compound  space group  method  predicted band gap [eV]
Bi11ScAl20O48  F222  ML-hybrid DFT (HSE06)  4.0